Machine-learning estimates, not calculations

Compound & Method & Remark & Result \\
\hline
film of Sr$_2$Nb$_5$O$_9$(001) on PbSe(110) & ML-predicted r2SCAN+rVV10 & this method failed a lab check: work of separation & interface separation energy 0.88 J/m2 \\
R-3m HgIn(01-12) on Fm-3m LiI(100) & ML-predicted r2SCAN+rVV10 & this method failed a lab check: work of separation & interface separation energy 0.35 J/m2 \\
film of YPd$_3$(111) on Hf$_3$AlN(001) & ML-predicted r2SCAN+rVV10 & - & interface separation energy 3.29 J/m2 \\
film of CrB$_4$(101) on CsPbF$_3$(100) & ML-predicted r2SCAN+rVV10 & this method failed a lab check: work of separation & interface separation energy 0.63 J/m2 \\
film of Cr(100) on CoF$_2$(110) & ML-predicted r2SCAN+rVV10 & this method failed a lab check: work of separation & interface separation energy 1.29 J/m2 \\
film of Ir(110) on NbTe$_4$(100) & ML-predicted r2SCAN+rVV10 & - & interface separation energy 2.13 J/m2 \\
film of CuInS$_2$(110) on Li$_2$S(110) & ML-predicted r2SCAN+rVV10 & - & interface separation energy 1.16 J/m2 \\
film of Ir(111) on TiSi(210) & ML-predicted r2SCAN+rVV10 & - & interface separation energy 4.8 J/m2 \\
P42/mmc PtS(110) on Pm-3m RbCaF3(100) & ML-predicted r2SCAN+rVV10 & - & interface separation energy 0.54 J/m2 \\
film of BaZnOS(010) on Sc$_2$Si$_2$O$_7$(110) & ML-predicted r2SCAN+rVV10 & - & interface separation energy 0.58 J/m2 \\
CuZn(110)/Ti-terminated Ti$_2$SC(0001) interface & ML-predicted r2SCAN+rVV10 & this method has passed no lab check, and failed one on pairs that react & work of interfacial separation per unit area 3.76 J/m2 \\
film of InVO$_4$(011) on SrBiO$_3$(011) & ML-predicted r2SCAN+rVV10 & - & interface separation energy 1.07 J/m2 \\
P63/mcm Hf5Ge3(0001) on F-43m InP(111)B & ML-predicted r2SCAN+rVV10 & this method failed a lab check: work of separation & interface separation energy 3.06 J/m2 \\
Im-3m Fe(110) on P63/mmc Ti(0001) & ML-predicted r2SCAN+rVV10 & - & interface separation energy 5.34 J/m2 \\
RuAl(110)/PtCoO$_2$(01$\bar{1}$2) interface & ML-predicted r2SCAN+rVV10 & this method has passed no lab check, and failed one on pairs that react & work of interfacial separation per unit area 3 J/m2 \\
film of TaSi$_2$(10$\bar{1}$0) on ThRh$_3$(110) & ML-predicted r2SCAN+rVV10 & - & interface separation energy 5.26 J/m2 \\